Predictions of a model fitted to DFT for materials that may not exist.

Within ML-r2SCAN, strontium stannate (100) in P4/mbm is found to have a VBM depth below vacuum of 6.3 eV.